Estimated by a model fitted to DFT

monoclinic HfO2 (P21/c), As on O's site next to a vacancy of Hf by ML-predicted DFT-HSE06 (remark: shallow levels aren't counted) => trap level E_t − E_v (+3/+1) 2.61 eV
2H-WS2 (P63/mmc), F on S's site next to Ti on W's site by ML-estimated DFT-HSE06 (remark: shallow levels aren't counted) => trap level E_t − E_v (0/-1) 0.19 eV
C (Fd-3m), Lu on C's site next to Ru on C's site by surrogate DFT-HSE06 (remark: shallow levels aren't counted) => trap level E_t − E_v (+1/0) 3.81 eV
hexagonal GaN, Ga-site Fe complexed with Ga-site Y by estimated DFT-HSE06 (remark: shallow levels aren't counted) => trap level E_t − E_v (0/-1) 2.7 eV